Output of a DFT surrogate for real and hypothetical materials.

With ML-r2SCAN+U, we obtain for a neutral oxygen vacancy in KZnH₉C₂O₁₀ in P1̄, #2 (O-rich) an energy of formation of 3.00 eV.
With ML-hybrid DFT (HSE06), we obtain for a lithium-on-strontium substitution in SrBe₂N₂ in I4/mcm, #140 (remark: further charges may be stable) an E(0/-) - E_VBM of 0.35 eV.
Calculations on a (110) slab of CoGdOSe in Aem2, #39 (from the bulk band edges) with ML-hybrid DFT (HSE06) yield an ionisation energy of 4.59 eV.
Calculations on the (01-1) surface of RbKFe4S6 in P1 with an ML model of the study of adsorption in HSE06 (starting from r2SCAN's structures) yield a CO adsorption energy (HSE06) of -0.40 eV.
With ML-r2SCAN+rVV10, we obtain for NaCePu₂Se₄ in P2/m, #10 a predicted electronic band gap of 0.00 eV.
Calculations on Rb₂Ca₂US₆ in C2/m, #12 with ML-HSE06+D3 yield a formation energy per atom of -1.77 eV/atom.
Calculations on RaLa₂Sc₂Cr₃O₁₃ in Immm, #71 with ML-r2SCAN+U yield an electron effective mass of 4.0 mₑ.
Calculations on a neutral rhodium vacancy in Zr₂RhGa₃ in P6₃/mmc, #194 (Rh-rich) with ML-DFT (r2SCAN) yield an energy of formation of 2.66 eV.
Calculations on a zinc-on-copper substitution in Cu₂Al₂SeS₃ in C2, #5 with ML-r2SCAN with HSE06 band edges (remark: further charges may be stable) yield an E(0/-) - E_VBM of 2.59 eV.
Calculations on melt-quenched amorphous BTeAlOx (B:Te:Al = 45:28:27) with ML-r2SCAN+rVV10 (remark: a learned potential made the glass) yield a formation energy per atom of -2.23 eV/atom.
With an ML model of the study of a defect (r2SCAN, against HSE06's band edges), we obtain for a lead-on-bismuth substitution in Bi₁₄O₂₀(SeO₄) in Cm, #8 (remark: further charges may be stable) a defect formation enthalpy at mid-gap EF under the growth conditions most favourable to the defect of 0.14 eV.
Calculations on melt-quenched amorphous AlHfNbOx (Al:Hf:Nb = 63:21:16) with ML-r2SCAN+rVV10 (remark: a learned potential made the glass) yield a formation energy per atom of -3.27 eV/atom.